| crystal | symmetry | case | functional | remark | result |
|---|---|---|---|---|---|
| InCsH6(10-10) surface | R-3 | from the bulk band edges | ML-HSE06 | - | IP 5.93 eV |
| SF7Pr | Pnma | - | ML-r2SCAN+rVV10 | - | hole effective mass mp* 10.9 m_e |
| GaZn2MgLu | P4/mmm | Ga and Mg on each other's sites, charge: 0 | ML-r2SCAN | - | energy required to interchange two atoms on nearby lattice sites 0.62 eV |
| Bi3LaSe6 | P21/m | antisite bismuth on the selenium sublattice | ML-DD-RSH-CAM | further charges may be stable | acceptor level (0/1−) above Ev 0.34 eV |
| BiGaO3/NaNb0.75Sb0.25O3 on BiSc0.5In0.5O3(001) | - | - | an ML model of a dielectric-dependent hybrid + spin-orbit coupling | this method failed a lab check | valence-band edge of BiGaO3 above that of NaNb0.75Sb0.25O3 0.80 eV |
| B2SbAs | I-42d | beryllium-on-boron substitution | ML-HSE06 | further charges may be stable | acceptor level (0/1−) above Ev 0.04 eV |
| Pd5B2/Ga2AsP(001) Schottky contact | - | - | ML-r2SCAN with HSE06 band edges | this method failed a lab check | n-type barrier height 1.17 eV |
| CuPd(110)/SrSnO3(001) | - | - | ML-r2SCAN+rVV10 | this method failed a lab check | ideal work of separation (W_sep) 1.57 J/m2 |
| Li2Na2Si5O12 | P-1 | - | ML-r2SCAN | - | shear modulus G 37.2 GPa |
| Ho2Fe2Ge2N | C2/m | - | ML-r2SCAN | - | E_form -0.82 eV atom⁻¹ |
| Cr(110)/Si-terminated La2SiO5(010) | - | - | ML-r2SCAN+rVV10 with HSE06 band edges | - | n-type barrier height 1.84 eV |
| Al2Cu2TeS3 | C2 | vanadium-on-copper substitution | ML-HSE06 | further charges may be stable | donor level (1+/0) above Ev 1.76 eV |